# Properties predicted by machine learning (not simulated directly)

hexagonal lanthanum(0001) on barium fluoride (110); ML-r2SCAN+rVV10 (remark: this method failed a lab check); work of separation: 0.7 J/m²
C2/c LiTa3O8(110) on P21/m TiS3(001); ML-r2SCAN+rVV10 (remark: this method failed a lab check); work of separation: 0.2 J/m²
P63/mmc La(0001) on P63mc PbI2(0001) [4H polytype]; ML-r2SCAN+rVV10 (remark: this method failed a lab check); work of separation: 1.2 J/m²
Pmmm KAuO2(010) on I4/mmm VNi3(101); ML-r2SCAN+rVV10 (remark: this method failed a lab check); work of separation: 2.3 J/m²
Pm-3m YMg(111) on I41md TaAs(101); ML-r2SCAN+rVV10 (remark: this method failed a lab check); work of separation: 3.3 J/m²
SrMg2Bi2(0001) on dinickel silicide (001); ML-r2SCAN+rVV10 (remark: this method failed a lab check); work of separation: 1.9 J/m²
cubic carbon(110) on calcium orthostannate (010); ML-r2SCAN+rVV10 (remark: this method failed a lab check); work of separation: 2.1 J/m²
LiTl(110) on KHoS2(0001); ML-r2SCAN+rVV10 (remark: this method failed a lab check); work of separation: 0.3 J/m²
Co2FeSi(110) on yttrium orthoferrite (001); ML-r2SCAN+rVV10 (remark: this method failed a lab check); work of separation: 1.9 J/m²
Ru5Si3(100) on tin dioxide (101), fit 2; ML-r2SCAN+rVV10 (remark: this method failed a lab check); work of separation: 2.6 J/m²
tin monoxide (001) on CsS(101); ML-r2SCAN+rVV10 (remark: this method failed a lab check); work of separation: 0.2 J/m²
cubic germanium telluride (110) on SrCaGe(100); ML-r2SCAN+rVV10 (remark: this method failed a lab check); work of separation: 1.2 J/m²
Nb5Te4(100) on Zr3O(11-23); ML-r2SCAN+rVV10 (remark: this method failed a lab check); work of separation: 1.7 J/m²
magnesium(0001) on strontium stannate (010); ML-r2SCAN+rVV10 (remark: this method failed a lab check); work of separation: 2.4 J/m²
Ca3SiO(001) on hexagonal molybdenum disulfide (0001); ML-r2SCAN+rVV10 (remark: this method failed a lab check); work of separation: 0.8 J/m²
Ca4As2O(001) on LSO(10-1); ML-r2SCAN+rVV10 (remark: this method failed a lab check); work of separation: 1.1 J/m²